formula	symmetry	functional	electronic dielectric constant
Na3Au5S4	Ccc2	ML-r²SCAN	5.8